Estimates for ideal, clean interfaces

With surrogate r²SCAN+rVV10, we obtain for Co (0001) on a LiAlO₂ (100) (γ-LiAlO2 type) substrate (remark: this method failed a lab check: a work of adhesion's change between two substrates) a work of separation W_sep of 0.7 J/m².
Calculations on a film of tetragonal Ta₄N₅ (001) on cubic NaI (100) with surrogate r²SCAN+rVV10 (remark: this method failed a lab check: work of separation) yield a work of separation W_sep of 0.57 J/m².
Calculations on a film of cubic PaIr₃ (100) on orthorhombic CaAg (001) with surrogate r²SCAN+rVV10 yield a work of separation W_sep of 3.26 J/m².
Calculations on a film of rhombohedral As (0001) on orthorhombic Ca₃AsN (100) with surrogate r²SCAN+rVV10 (remark: this method failed a lab check: work of separation) yield a work of separation W_sep of 0.68 J/m².
Calculations on a film of cubic AlAs (100) on cubic AgBr (100) with surrogate r²SCAN+rVV10 yield a work of separation W_sep of 1.08 J/m².
With surrogate r²SCAN+rVV10, we obtain for a film of tetragonal ZnF₂ (110) on orthorhombic InBr (010) a work of separation W_sep of 0.39 J/m².
Calculations on P63/mcm Ti5Si3(0001) on R-3m RbSmO2(0001) with surrogate r²SCAN+rVV10 (remark: this method failed a lab check: work of separation) yield a work of separation W_sep of 0.81 J/m².
Calculations on a film of cubic Pd (100) on cubic PrCd (111) with surrogate r²SCAN+rVV10 yield a work of separation W_sep of 3.85 J/m².
Calculations on Fm-3m SrCl2(110) on Pm-3m CsCl(110) with surrogate r²SCAN+rVV10 yield a work of separation W_sep of 0.44 J/m².
With surrogate r²SCAN+rVV10, we obtain for a film of orthorhombic SrGd₂O₄ (100) on trigonal La₂O₂S (0001) a work of separation W_sep of 0.71 J/m².
Calculations on Bi(0001) on HfO2(100) (polar orthorhombic hafnia structure) with surrogate r²SCAN+rVV10 (remark: this method failed a lab check: a work of adhesion's change between two substrates) yield a work of separation W_sep of 0.38 J/m².
Calculations on a film of rhombohedral BaGeF₆ (101̄0) on hexagonal CuI (101̄0) with surrogate r²SCAN+rVV10 yield a work of separation W_sep of 0.21 J/m².